Estimated by a model fitted to DFT

When the first-neighbour pair formed by the Ca_Zr substitutional defect and one K atom in an interstitial position in monoclinic ZrO2 is calculated with ML-HSE06, the association energy for Ca_Zr(0) + K_i(+1) → Ca_Zr–K_i(+1) is 0.42 eV.
We ran ML-estimated HSE06 on the 1NN complex of a vacancy on the S sublattice with one Re atom in place of a host W atom in bulk 2H-WS2 and found that its binding energy (attraction positive) for Re_W(+1) + v_S(0) → Re_W–v_S(+1) is 0.02 eV.
When Be at a site normally held by Zr in the first coordination shell of an extra N atom between lattice sites in HfZrO4 (space group Pc) (an ordered alloy) is calculated with surrogate HSE06 (remark: shallow levels aren't counted), the position of the +3/+1 level above the VBM is 1.51 eV.
When a H atom at an interstitial site beside Be in place of one Ti atom in anatase TiO2 (space group I41/amd) is calculated with ML-predicted HSE06 (remark: shallow levels aren't counted), the (+2/+1) level measured from the valence band maximum is 0.68 eV.
We ran surrogate HSE06 on a nearest-neighbor pair of substitutional hafnium on the silicon sublattice and barium substituting for silicon in α-quartz SiO2 and found that its energy released by the reaction Ba_Si(+2) + Hf_Si(0) → Ba_Si–Hf_Si(+2) is 0.85 eV.
We ran ML-predicted HSE06 on the nearest-neighbour configuration of a single Li atom replacing Si and one O atom in place of a host N atom in β-Si3N4 (remark: shallow levels aren't counted) and found that its thermodynamic -1/-2 level above the valence band is 1.71 eV.
We ran ML-HSE06 on one Cr atom in place of a host Si atom and an interstitial Fe atom side by side in 4H-SiC (space group P63mc) and found that its binding energy of the neutral pair is 1.16 eV.
We ran ML-HSE06 on a nearest-neighbor pair of Sr at an In site and Ga on the In site in zinc-blende InP (space group F-43m) (remark: shallow levels aren't counted) and found that its E_C − ε(+1/-1) is 1.23 eV.
When a Na_i interstitial beside an extra, interstitial C atom in diamond cubic Si (space group Fd-3m) is calculated with ML-predicted HSE06, the binding energy (positive if they attract) (between neutral defects) is 1.2 eV.
When the Ca_Mo substitutional defect and the P_S substitutional defect side by side in bulk 2H-MoS2 is calculated with ML-predicted HSE06 (remark: shallow levels aren't counted), the 0/-1 level, VBM-referenced is 0.36 eV.
We ran estimated HSE06 on Bi in place of one Ge atom paired with W replacing a Si atom in SiGe, ordered as zinc blende (the real alloy is random) (remark: shallow levels aren't counted) and found that its E_C − ε(0/-1) is 0.13 eV.
We ran estimated HSE06 on Be on Ga's site next to interstitial Cr in CuAu-type InGaAs2 (an ordered alloy) and found that its charge-conserving binding energy for Be_Ga(-1) + Cr_i(+1) → Be_Ga–Cr_i(0) is 0.55 eV.
When the Mo_Ga-Zr_Ga pair in monoclinic Ga2O3 is calculated with ML-estimated HSE06, the binding energy (positive if they attract) (Mo_Ga(+1) + Zr_Ga(+1) → Mo_Ga–Zr_Ga(+2)) is -0.3 eV.
We ran estimated HSE06 on F at a site normally held by O and one Mg atom in place of a host Ge atom side by side in alpha-quartz GeO2 (space group P3121) and found that its binding energy (positive if they attract) (F_O(+1) + Mg_Ge(-2) → F_O–Mg_Ge(-1)) is 2.83 eV.
We ran ML-HSE06 on one O atom in an interstitial position paired with the Fe_Al substitutional defect at nearest-neighbour distance in wurtzite AlN and found that its stabilization energy of the pair in Fe_Al(0) + O_i(-2) → Fe_Al–O_i(-2) is 0.65 eV.
We ran ML-predicted HSE06 on Ti substituting for Zn next to substitutional Mg on the Zn site in zinc-blende ZnS (space group F-43m) (remark: shallow levels aren't counted) and found that its thermodynamic charge transition level (+2/+1) from the valence band is 1.37 eV.
When the interstitial P atom in charge state +3 in In2O3 (space group Ia-3) (bixbyite) is calculated with surrogate r2SCAN, the migration enthalpy is 1.65 eV.
When Re(C) diffusing via V(C) in rock-salt TaC is calculated with surrogate r2SCAN, the migration enthalpy is 4.22 eV.
When the Y_Hf-Fe_i pair in monoclinic HfO2 is calculated with ML-predicted HSE06, the association energy for Y_Hf(-1) + Fe_i(+3) → Y_Hf–Fe_i(+2) is 0.94 eV.
We ran ML-DFT-HSE06 on Si on Al's site next to interstitial vanadium (V, which isn't a vacancy) in rhombohedral LaAlO3 (space group R-3c) (remark: shallow levels aren't counted) and found that its (5+/4+) level relative to the valence band maximum is 0.85 eV.
When the first-neighbour pair formed by a single Te atom replacing O and Ag substituting for Zn in wurtzite ZnO (space group P63mc) is calculated with ML-HSE06, the neutral binding energy is 0.77 eV.
We ran surrogate HSE06 on a C interstitial beside Sr on the Be site in wurtzite BeO (space group P63mc) and found that its stabilization energy of the pair in Sr_Be(0) + C_i(+1) → Sr_Be–C_i(+1) is 0.85 eV.
When Cu occupying one Ge site as a nearest neighbour of an extra H atom between lattice sites in diamond-cubic Ge is calculated with ML-predicted HSE06, the E_B (neutral) is 1.73 eV.
We ran estimated HSE06 on substitutional Mg on the Sc site with P substituting for Sc as its nearest neighbour in cubic Sc2O3 (space group Ia-3) and found that its binding energy for all-neutral constituents is 3.06 eV.
We ran ML-estimated HSE06 on a complex of a germanium atom occupying a hafnium site and a hafnium vacancy in hafnon, HfSiO4 and found that its binding energy (positive if they attract) (Ge_Hf(-2) + v_Hf(-4) → Ge_Hf–v_Hf(-6)) is -1.79 eV.
When the nearest-neighbour configuration of the Cu interstitial and the P_As substitutional defect in zinc-blende GaAs (space group F-43m) is calculated with ML-HSE06 (remark: shallow levels aren't counted), the transition level above valence band (+1/-1) is 1.29 eV.
We ran surrogate HSE06 on Ga on C's site next to S on C's site in diamond (C) (remark: shallow levels aren't counted) and found that its thermodynamic 0/-1 level above the valence band is 4.48 eV.
We ran ML-HSE06 on C occupying one O site as a nearest neighbour of an interstitial Na atom in cassiterite (SnO2) (remark: shallow levels aren't counted) and found that its (+5/+3) level measured from the valence band maximum is 1.11 eV.
When Au_int with charge +1 in LiTaO3 (rhombohedral) is calculated with ML-HSE06, the migration barrier is 1.19 eV.
When P migration by the interstitial mechanism in ZnTe (space group F-43m) (zinc-blende, charge +1) is calculated with estimated r2SCAN, the energy barrier for diffusion (excluding formation) is 0.52 eV.
We ran estimated HSE06 on one Ni atom in an interstitial position as a nearest neighbour of Be occupying one Mg site in rock-salt MgO (remark: shallow levels aren't counted) and found that its -1/-2 thermodynamic level (from VBM) is 6.41 eV.
When K substituting for Al beside Ag at an Al site in θ-Al2O3 is calculated with surrogate HSE06, the complex binding energy, Ag_Al(0) + K_Al(+1) → Ag_Al–K_Al(+1) is 1.19 eV.